# Properties predicted by machine learning for possibly hypothetical materials

[ML-r²SCAN] glassy Fe38Cu35B27 (remark: a learned potential made the glass): density = 7.59 g/cm³
[ML-r2SCAN+rVV10] amorphous Ge75Bi19Pb6 oxide (remark: a learned potential made the glass): density = 5.15 g/cm³